Estimates from a network trained on simulations for materials that may not exist (not simulated directly):

1. CsPN2 in Immm, orthorhombic: ML-hybrid DFT (HSE06) estimated band gap 4.19 eV